Rough figures, taken from calculations and perturbed at random

monoclinic HfO2 (P2_1/c), N–Nb defect pair (N_i–Nb_Hf) / approximate HSE06 hybrid DFT (remark: Nb_Hf–N_i(-2) can rearrange into a lower defect; Nb_Hf–N_i can rearrange into a lower defect; N_i(-3) can rearrange into a lower defect; the host may rearrange around N_i(-3); N_i can rearrange into a lower defect) / E_bind (Nb_Hf^{+1} + N_i^{-3} ⇌ (Nb_Hf-N_i)^{-2}, positive means attraction) 1.5 eV
wurtzite GaN (P6_3mc), P–Fe defect pair (PN–FeGa) / approximate HSE06 hybrid DFT / E_bind (Fe_Ga^{0} + P_N^{+1} ⇌ (Fe_Ga-P_N)^{+1}, positive means attraction) 1.12 eV
3C-SiC (F-43m), B–B defect pair (BSi–BC) / approximate HSE06 hybrid DFT / E_bind (B_C^{+1} + B_Si^{0} ⇌ (B_C-B_Si)^{+1}, positive means attraction) 2.06 eV
beta-Ga2O3 (C2/m), Sn–S defect pair (SnGa–SO) / approximate HSE06 hybrid DFT / E_bind (S_O^{0} + Sn_Ga^{+1} ⇌ (S_O-Sn_Ga)^{+1}, positive means attraction) -0.3 eV
c-Si, Se–B defect pair (SeSi–BSi) / approximate HSE06 hybrid DFT / E_bind (E_F = E_v + E_g/2, positive means attraction) 0.62 eV
ZnGaInO4 (P2/m), Zn–Hf defect pair (ZnGa–HfIn), alloy with ordered site occupancy / approximate HSE06 hybrid DFT / E_bind (neutral defects, positive means attraction) 2.82 eV